Machine-learning estimates, not calculations

crystal  method  remark  W_sep [J/m^2]
YAg (110) [Pm-3m]/Mo3Ga (110) [Pm-3n]  ML-r2SCAN+rVV10  -  3.2
Cu3NbSe4 (100) [P-43m]/LaSF (001) [P4/nmm]  ML-r2SCAN+rVV10  -  0.87
Nb5Te4 (100) [I4/m]/ScB2 (11-20) [P6/mmm]  ML-r2SCAN+rVV10  -  1.05
ThP (100) [Fm-3m]/YRh2 (100) [Fd-3m]  ML-r2SCAN+rVV10  -  2.66
Bi2MgO6 (101) [P42/mnm]/AlPO4 (10-10) [P3121]  ML-r2SCAN+rVV10  -  1.16
PrCd (111) [Pm-3m]/ZnS (110) [F-43m]  ML-r2SCAN+rVV10  this method failed a lab check: work of separation  1.54
In (110) [I4/mmm]/SrGd2O4 (100) [Pnma]  ML-r2SCAN+rVV10  this method failed a lab check: work of separation  0.83
Ti3Al (20-21) [P63/mmc]/Co2FeAl (110) [Fm-3m]  ML-r2SCAN+rVV10  -  4.61
Pt (001)/ZrC (110) (rock salt type) stack  ML-r2SCAN+rVV10  this method has passed no lab check, and failed one on pairs that react  4.92
Nb2Se (001) [C2/m]/CdS (10-10) [P63mc]  ML-r2SCAN+rVV10  this method failed a lab check: work of separation  0.94
TbMg (100) [Pm-3m]/SrPd2 (100) [Fd-3m]  ML-r2SCAN+rVV10  -  2.98
BaAg2 (011) [Imma]/InTe (100) [Fm-3m]  ML-r2SCAN+rVV10  -  0.98
LaB6 (111) [Pm-3m]/Pt (111) [Fm-3m]  ML-r2SCAN+rVV10  -  3.42
Zr (0001) [P63/mmc]/V2AlC (0001) [P63/mmc]  ML-r2SCAN+rVV10  -  4.38
GeTe (111) [Fm-3m]/Rb2HgO2 (101) [I4/mmm]  ML-r2SCAN+rVV10  -  0.78
Sn (100) [I41/amd]/BeF2 (10-10) [P3121]  ML-r2SCAN+rVV10  this method failed a lab check: work of separation  0.36